Wherever a method is named below, the value is a machine-learned estimate of what it would give, not a calculation or measurement. Some random noise has been added.

For the neutral-state binding energy of SiGe with the Pd_i defect sitting right next to the Cr_Si substitutional defect, ML-predicted HSE06 yields 1.9 eV.
ML-predicted HSE06 | the nearest-neighbour pair of a single Sc interstitial and the B_i defect in SiGe | defect binding energy (pair and separate parts all uncharged, positive means bound) | 1.83 eV
The entry for the nearest-neighbour configuration of the H interstitial and Nb at a site normally held by Si in Si records the ML-predicted HSE06 binding energy (cost of moving the two defects far apart, all species neutral) as about 1.2 eV.
As for an interstitial B atom trapped by a monovacancy with two Zn substituted in its first shell in germanium (remark: all defects neutral), the interstitial trapping energy with ML-predicted HSE06 comes out at 4.9 eV.
Based on ML-predicted HSE06, the interstitial trapping energy for a vacancy whose nearest neighbours include four Te in silicon with a single Co interstitial attached (remark: all defects neutral) is estimated at 0.9 eV.
For reference, the ML-predicted HSE06 pair binding strength (energy by which the neutral pair lies below its separate neutral constituents) for a complex of one Bi atom in place of a host Ge atom and a single Ge vacancy at nearest-neighbour separation in SiGe (F-43m) is 2.1 eV.
The ML-predicted HSE06 result for the binding energy of substitutional Mn in the first coordination shell of a single Ga atom replacing Ge in Ge (Fd-3m) (remark: all defects neutral) is about 0.1 eV.
